- Ni3Mo on top of zirconia, with 2 O/nm² at the interface: ML-DFT (r2SCAN) (remark: a learned potential made the glass) work per unit area to separate the interface without relaxation 2.66 J m⁻²
- Cr3Nb on top of hafnium oxide, with 7 O/nm² at the interface: ML-DFT (r2SCAN) (remark: a learned potential made the glass) work per unit area to separate the interface without relaxation 3.02 J m⁻²
- crystalline W3AlN4 on top of zirconia, with 2 O/nm² at the interface: ML-DFT (r2SCAN) (remark: a learned potential made the glass) work per unit area to separate the interface without relaxation 3.91 J m⁻²
- crystalline TaPt on top of hafnium oxide: ML-DFT (r2SCAN) (remark: a learned potential made the glass) work per unit area to separate the interface without relaxation 3.53 J m⁻²